Surrogate-model predictions

[ML-r2SCAN+rVV10] Ni3Sn4 (100) grown on SrTiN2 (001) (remark: this method failed a lab check: work of separation): ideal work of separation (W_sep) = 1.91 J m⁻²
[ML-r2SCAN+rVV10] trigonal germanium dioxide (01-11) grown on cubic hafnium oxide (110): ideal work of separation (W_sep) = 1.45 J m⁻²
[ML-r2SCAN+rVV10] iron carbide (010) grown on Ti6O (0001): ideal work of separation (W_sep) = 4.71 J m⁻²
[ML-r2SCAN+rVV10] Co2MnSi (111) grown on KPrTe2 (10-14) (remark: this method failed a lab check: work of separation): ideal work of separation (W_sep) = 1.65 J m⁻²